YF3 (P63/m), interstitial H
functional: ML-r2SCAN with HSE06 band edges
remark: further charges may be stable
ε(1+/0) − Ev: 6.7 eV

a-As15Sb25Se60
functional: ML-r2SCAN+D3
remark: a learned potential made the glass
energy of formation (E_form): -0.1 eV atom⁻¹

Na(110) on ZnF2(110) (rutile structure)
functional: ML-r2SCAN+rVV10 with HSE06 band edges
φBn: 0.4 eV

Ag2HgGeTeSe3 (Cm, monoclinic), Br_i defect
functional: an ML model of the study of a defect (r2SCAN+rVV10, against HSE06's band edges)
remark: further charges may be stable
mid-gap defect formation energy in the most favourable chemical-potential limit: 1.7 eV

junction between Al0.875Ga0.125As0.5Sb0.5 and Al0.5Ga0.5As0.8125P0.1875 on InP(001)
functional: ML-HSE06+SOC
remark: this method failed a lab check
valence band lineup (Al0.875Ga0.125As0.5Sb0.5 measured from Al0.5Ga0.5As0.8125P0.1875): 0.2 eV

Zr2InGa3 (Cm, monoclinic)
functional: ML-r²SCAN
shear modulus μ: 59 GPa

Cr3H (P212121, orthorhombic)
functional: ML-r²SCAN
bulk modulus B0: 94 GPa

orthorhombic AgCuS (010)/tetragonal BiOF (001) junction
functional: ML-r2SCAN+rVV10
remark: this method failed a lab check
interfacial work of separation: 0.3 J/m²

amorphous Zr41Y43Ti16
functional: ML-r²SCAN
remark: a learned potential made the glass
density (d): 5.2 g cm⁻³

hexagonal Re (0001)/hexagonal BN (0001)
functional: ML-r2SCAN+rVV10 with HSE06 band edges
remark: this method failed a lab check
φBn: 2.3 eV

amorphous Nd1O0.6N0.6 on monolayer MoTe2
functional: ML-r2SCAN with hybrid band edges
remark: a learned potential made the glass; this method failed a lab check; 4f levels left out
conduction band offset (CBO, Nd1O0.6N0.6 minus MoTe2): 1.5 eV

Rb2SeBr6 (I4/m, tetragonal)
functional: ML-r2SCAN+rVV10
effective mass of electrons: 0.4 m_0

Ba6Zr2Ni3Sn3 (C2, monoclinic), (001) facet
functional: ML-r²SCAN
workfunction: 2.1 eV

Ca2Y2Mo3C4N4 (P4/mmm)
functional: ML-r2SCAN, quasi-harmonic to first order
mean linear thermal expansion coefficient at 300 K from r2SCAN: 8 ppm/°C

Yb2VO5 (C2/c, monoclinic), Yb vacancy (v_Yb) diffusion, ion charge: 3, path: the easiest
functional: ML-r2SCAN+U on a learned potential's paths
migration energy barrier: 1.8 eV

NaTa7Sn2C6 (P-6m2), (10-11) surface
functional: ML-r²SCAN
surface energy: 1.7 J/m²